Learned estimates of DFT results for possibly hypothetical materials.

ML-r2SCAN meta-GGA run on La2Si2As2N3H(010) slab (P2_1) finished: ionization energy = 3.94 eV
ML-r2SCAN with HSE06's shift run on a-Ta0.19Si0.05As0.13Sb0.63 (remark: a learned potential made the glass; this method failed a lab check) finished: predicted Tauc gap energy ET = 0.96 eV
ML-r2SCAN meta-GGA run on SnSi2O6(100) slab (C2/c), from the bulk band edges finished: ionization energy = 8.51 eV
ML-r2SCAN meta-GGA run on La6Ga2N(10-1) slab (C2/m) finished: vacuum work function = 2.74 eV
ML-r2SCAN on a learned potential's paths run on S3O (R-3c), oxygen vacancy migration, path: the easiest finished: migration energy = 0.88 eV
ML-HSE06 hybrid DFT run on Cu2BeSiSe4 (I-42m), P on Si's site (remark: further charges may be stable) finished: charge-state transition level (0/+) referenced to the VBM = 0.54 eV
ML-r2SCAN meta-GGA run on Ca impurity in Ti at T = 600 K finished: grain boundary segregation free energy = -0.32 eV
ML-r2SCAN with HSE06 band edges run on ScAu/H-terminated diamond (100) (remark: this method failed a lab check) finished: Schottky barrier to the conduction band = 4.52 eV
ML-r2SCAN meta-GGA run on Ca2SnO4 (Pccn) finished: effective mass of electrons = 0.43 mₑ
ML-r2SCAN meta-GGA run on V4GaFe3Ni3Ge2(010) slab (Cm) finished: γ_surf = 2.24 J m⁻²
ML-r2SCAN meta-GGA run on NaTaN2 (P-62m) finished: static k value = 50.4
ML-r2SCAN+rVV10 run on CsNpBr3F3 (Pccn) finished: effective mass of electrons = 20.9 mₑ
ML-G0W0 with spin-orbit coupling run on AgAcGeSe3 (R3m) finished: predicted electronic band gap = 1.84 eV
ML-r2SCAN meta-GGA run on fcc Pd, dilute Ru impurity finished: solution energy relative to the elemental solute = 0.49 eV
ML-r2SCAN+U run on Cr8SnPbO16 (C2/m) finished: shear modulus = 79 GPa
ML-r2SCAN meta-GGA run on NaAgIn2Se4 (I-4) finished: r2SCAN-calculated ε_inf = 6.26